## amorphous Co62B29Fe9
ML-r2SCAN meta-GGA results
remark: a learned potential made the glass; the modulus is about 15% above a fully relaxed glass's
Young's modulus (Y): 202 GPa

## non-crystalline H₄₂C₄₀Si₁₈ (ρ = 2.080 g/cm³)
ML-r2SCAN+rVV10 results
remark: a learned potential made the glass
Young's modulus (Y): 131 GPa

## non-crystalline Ta₁₇P₈₃ (at.%)
ML-r2SCAN meta-GGA results
remark: a learned potential made the glass; the modulus is about 15% above a fully relaxed glass's
Young's modulus (Y): 75 GPa

## non-crystalline Al₀.₅₄Sr₀.₄₆O₀.₆₅N₀.₄₁
ML-r2SCAN+rVV10 results
remark: a learned potential made the glass
Young's modulus (Y): 94 GPa

## non-crystalline Si₆₇B₂₁H₁₂ (ρ = 2.581 g/cm³)
ML-r2SCAN+rVV10 results
remark: a learned potential made the glass
Young's modulus (Y): 144 GPa

## a-Zr₄₈Y₃₂Mo₂₀ (at.%)
ML-r2SCAN meta-GGA results
remark: a learned potential made the glass; the modulus is about 15% above a fully relaxed glass's
Young's modulus (Y): 54 GPa

## non-crystalline (SiO₂)₀.₅₁(ZnO)₀.₄₉
ML-r2SCAN+rVV10 results
remark: a learned potential made the glass
Young's modulus (Y): 72 GPa

## non-crystalline (SiO₂)₀.₇₉₅(Nb₂O₅)₀.₁₄₅(B₂O₃)₀.₀₆
ML-r2SCAN+rVV10 results
remark: a learned potential made the glass
Young's modulus (Y): 55 GPa

## non-crystalline (In₂O₃)₀.₅₇₈(Ga₂O₃)₀.₁₆₅(Al₂O₃)₀.₀₉₂(GeO₂)₀.₁₆₅
ML-r2SCAN+rVV10 results
remark: a learned potential made the glass
Young's modulus (Y): 109 GPa

## non-crystalline HfO₂–SiO₂–Al₂O₃ (85.4 mol% HfO₂, 10.4 mol% SiO₂, 4.2 mol% Al₂O₃)
ML-r2SCAN+rVV10 results
remark: a learned potential made the glass
Young's modulus (Y): 143 GPa

## non-crystalline Zn₈As₁₇Se₇₅ (at.%)
ML-r2SCAN+rVV10 results
remark: a learned potential made the glass
Young's modulus (Y): 15.6 GPa

## non-crystalline (Nb₂O₅)₀.₄₂₃(TiO₂)₀.₂₇₇(La₂O₃)₀.₁₁₅(SrO)₀.₁₈₅
ML-r2SCAN+rVV10 results
remark: a learned potential made the glass
Young's modulus (Y): 77 GPa

## non-crystalline Zr₆₇N₂₈H₅ (at.%, ρ = 3.092 g/cm³)
ML-r2SCAN+rVV10 results
remark: a learned potential made the glass
Young's modulus (Y): 201 GPa

## non-crystalline Ge₄₆Te₁₅Se₃₉ (at.%)
ML-r2SCAN+rVV10 results
remark: a learned potential made the glass
Young's modulus (Y): 26.8 GPa

## amorphous Al40Ir36Si24 oxide
ML-r2SCAN+rVV10 results
remark: a learned potential made the glass
Young's modulus (Y): 95 GPa

## non-crystalline Sr₀.₅Al₀.₅O₀.₆₆N₀.₃₉
ML-r2SCAN+rVV10 results
remark: a learned potential made the glass
Young's modulus (Y): 88 GPa

## non-crystalline Zr₀.₃₉Ba₀.₃₂Al₀.₁₈Si₀.₁₁O₀.₆₄N₀.₆₄
ML-r2SCAN+rVV10 results
remark: a learned potential made the glass
Young's modulus (Y): 84 GPa

## non-crystalline Nb₅₇C₃₀H₁₃ (at.%, ρ = 2.205 g/cm³)
ML-r2SCAN+rVV10 results
remark: a learned potential made the glass
Young's modulus (Y): 200 GPa

## amorphous Ge36Ta35Si29 oxide
ML-r2SCAN+rVV10 results
remark: a learned potential made the glass
Young's modulus (Y): 66 GPa

## non-crystalline Si₀.₉₂Ta₀.₀₈O₀.₈₂N₀.₈₂
ML-r2SCAN+rVV10 results
remark: a learned potential made the glass
Young's modulus (Y): 157 GPa

## non-crystalline Si–Ge–Zr–B–O (19.6 at.% Si, 8.4 at.% Ge, 3.4 at.% Zr, 2.4 at.% B and 66.3 at.% O)
ML-r2SCAN+rVV10 results
remark: a learned potential made the glass
Young's modulus (Y): 57 GPa

## non-crystalline (SiO₂)₀.₆₅₁(Al₂O₃)₀.₁₄₃(GeO₂)₀.₂₀₆
ML-r2SCAN+rVV10 results
remark: a learned potential made the glass
Young's modulus (Y): 69 GPa

## amorphous Zn43W23Ga18In16 oxide
ML-r2SCAN+rVV10 results
remark: a learned potential made the glass
Young's modulus (Y): 73 GPa

## non-crystalline (Nb₂O₅)₀.₄₃₉(SiO₂)₀.₄₈₅(La₂O₃)₀.₀₇₆
ML-r2SCAN+rVV10 results
remark: a learned potential made the glass
Young's modulus (Y): 63 GPa

## non-crystalline (SiO₂)₀.₆₃₉(Li₂O)₀.₂₉₃(B₂O₃)₀.₀₆₈
ML-r2SCAN+rVV10 results
remark: a learned potential made the glass
Young's modulus (Y): 65 GPa

## non-crystalline SiO₂–TiO₂ (89 mol% SiO₂, 11 mol% TiO₂)
ML-r2SCAN+rVV10 results
remark: a learned potential made the glass
Young's modulus (Y): 64 GPa

## non-crystalline (TeO₂)₀.₇₀₁(GeO₂)₀.₂₆₈(P₂O₅)₀.₀₃₁
ML-r2SCAN+rVV10 results
remark: a learned potential made the glass
Young's modulus (Y): 49.3 GPa

## amorphous Ge58Mg23Se12S7
ML-r2SCAN+rVV10 results
remark: a learned potential made the glass
Young's modulus (Y): 71 GPa

## non-crystalline Si₄₇Te₂₉Se₂₄ (at.%)
ML-r2SCAN+rVV10 results
remark: a learned potential made the glass
Young's modulus (Y): 26.4 GPa

## amorphous As24Si24Se45Te7
ML-r2SCAN+rVV10 results
remark: a learned potential made the glass
Young's modulus (Y): 15.8 GPa

## non-crystalline (Ta₂O₅)₀.₆(GeO₂)₀.₃₀₄(TiO₂)₀.₀₉₆
ML-r2SCAN+rVV10 results
remark: a learned potential made the glass
Young's modulus (Y): 87 GPa

## non-crystalline Si₂₃Sb₃₀Te₄₇ (at.%)
ML-r2SCAN+rVV10 results
remark: a learned potential made the glass
Young's modulus (Y): 22.6 GPa